Properties predicted by machine learning for possibly hypothetical materials (not simulated directly)

Calculations on TlAg47S24 (P2/m) with ML-r2SCAN+rVV10 yield a vibrational free energy at 200 K of -16 meV/atom. Calculations on zinc pyrovanadate (C2/m) with ML-r²SCAN yield a vibrational free energy at 200 K of 56 meV/atom. With ML-r²SCAN, we obtain for K3Ba4Na10YO12 (Pna21) a vibrational free energy at 200 K of 21 meV/atom. Calculations on In2CuAgTe4 (I-4) with ML-r2SCAN+rVV10 yield a vibrational free energy at 200 K of -19 meV/atom. Calculations on SiAl3S6 (P63/mcm) with ML-r²SCAN yield a vibrational free energy at 200 K of 38 meV/atom. Calculations on CsNdGeS4 (P21) with ML-r2SCAN+rVV10 yield a vibrational free energy at 200 K of 7 meV/atom. Calculations on Ni12Sn3GeS20 (Cm) with ML-r2SCAN+rVV10 yield a vibrational free energy at 200 K of 27 meV/atom. With ML-r2SCAN+U, we obtain for Ga2Zn3O7 (Cmc21) a vibrational free energy at 200 K of 51 meV/atom.